Estimated by a model fitted to DFT

CoSi(111) deposited on Ti2C(111) by estimated r²SCAN+rVV10 → W_sep 5.23 J/m^2
I4/mmm Y2BiO2(001) on I41/amd WB(001) by estimated r²SCAN+rVV10 → W_sep 2.81 J/m^2
TiRe(110) deposited on PbS(110) by estimated r²SCAN+rVV10 (remark: this method failed a lab check: work of separation) → W_sep 2.66 J/m^2
TeO2(101) deposited on cubic SrZrO3(100) by estimated r²SCAN+rVV10 → W_sep 1.28 J/m^2
W2B(001) deposited on BaMoO3(100) by estimated r²SCAN+rVV10 → W_sep 5.03 J/m^2
Cr5B3(101) deposited on TiIr3(110) by estimated r²SCAN+rVV10 → W_sep 5.73 J/m^2
ZnAl2O4(100) deposited on Ge(100) by estimated r²SCAN+rVV10 → W_sep 1.83 J/m^2
TiSb2(112) deposited on BaSiO3(001) by estimated r²SCAN+rVV10 (remark: this method failed a lab check: work of separation) → W_sep 1.2 J/m^2